These calculated values have been blurred a little, so none is exact

With approximate HSE06, we obtain for a Si_Hf substitution paired with an extra, interstitial O atom in HfO2 [Pca21] (remark: some electrons of Si_Hf–O_i(-4) may be the host's own) a stabilization energy of the pair in Si_Hf(-2) + O_i(-2) → Si_Hf–O_i(-4) of 0.21 eV.